Values estimated by a neural network:

Formula, Symmetry, Theory, Bulk modulus [GPa]
CuTa2Te4, P21/m, ML-r2SCAN+rVV10, 65
MgZn3O4, I-42m, ML-r2SCAN, 143